Predictions of a model fitted to DFT for possibly hypothetical materials (not first-principles results):

RbDyS2(11-20)/Ba2NF(01-12) heterojunction | ML-r2SCAN+rVV10 with HSE06 band edges (remark: 4f levels left out) | valence band offset ΔE_v (positive if lower in Ba2NF): -1.64 eV